ML-r²SCAN gives amorphous SiO2/HfO2 with a mixed-oxide dipole layer (75% Gd, 25% Cs) (remark: a learned potential made the glass; this method failed a lab check; the HfO2 is largely crystalline) a ΔVt of -0.795 V.

ML-r²SCAN predicts that WPd4Ag (Pmmm) has a shear modulus of 74 GPa.

ML-r²SCAN gives a neutral O vacancy in CuAlSeO (I212121) (O-rich) an E_form of 5.23 eV.

ML-r2SCAN+U+rVV10 gives Tl6W4Br9Cl9 (P-1, #2) an electron effective mass m* of 3.3 m_e.

ML-HSE06 + spin-orbit coupling predicts that the Sn–Ge0.21875Si0.78125 heterointerface, pseudomorphic on Si0.25Ge0.75(110) (remark: this method failed a lab check) has a hole barrier from Sn into Si0.78125Ge0.21875 of 0.81 eV.

ML-r2SCAN+rVV10 gives FrCu3SeS (P3m1, #156) a bulk modulus of 19.7 GPa.

ML-r2SCAN+rVV10 with HSE06 band edges gives the Zn interstitial in aluminum phosphate (Ima2, #46) (at the chemical potential limit most favorable to the defect) (remark: further charges may be stable) a defect formation energy with E_F halfway between the VBM and CBM of 2.38 eV.

ML-r2SCAN+rVV10 gives the Ir(001)/Ta2C(01−11) (anti-CdI2 type) interface (remark: this method failed a lab check) a W_sep of 5.43 J/m^2.

ML-r2SCAN+rVV10 with HSE06 band edges predicts that the ScS(100)/ZnF2(100) interface, fit 2 (remark: this method failed a lab check) has a barrier height Φ_Bn of 0.37 eV.

ML-r²SCAN gives the (312) facet of Ni4Zn3Ir intermetallic (P4/mmm, #123) an electron work function of 4.59 eV.

ML-r²SCAN predicts that the (110) facet of Lu4PdGa12 intermetallic (Im-3m, #229) has an E_surf of 1.19 J/m^2.

ML-r2SCAN with HSE06's shift gives amorphous Si64Al36 oxynitride with 30% N (remark: a learned potential made the glass; this method failed a lab check) an estimated Tauc optical gap of 5.54 eV.

ML-r²SCAN predicts that an isolated Cr impurity in zirconium (P63/mmc, #194) has an impurity solution energy relative to its pure element of 0.77 eV.

ML-DD-RSH-CAM predicts that O vacancy in Ba2AsO3V (Pnma) (remark: further charges may be stable) has a trap level E_t − E_v (+/0) of 1.15 eV.

ML-r2SCAN with hybrid band edges gives the Si/amorphous GaNdO3 interface (remark: a learned potential made the glass; this method failed a lab check; 4f levels left out) a conduction band offset (CBO, GaNdO3 relative to Si) of 1.05 eV.

an ML model of the study of adsorption in HSE06+D4 (starting from r2SCAN's structures) predicts that the (111) facet of hafnium arsenide (HfAs) (Cccm, #66) has an E_ads of OH (HSE06+D4) of -2.22 eV.